Estimated by a model fitted to DFT

| crystal | case | theory | remark | charge-state transition level (−1/−3) under the CBM [eV] |
|---|---|---|---|---|
| monoclinic hafnium(IV) oxide | Be_{Hf}-In_{Hf} complex | ML-estimated HSE06 hybrid DFT | shallow levels aren't counted | 3.81 |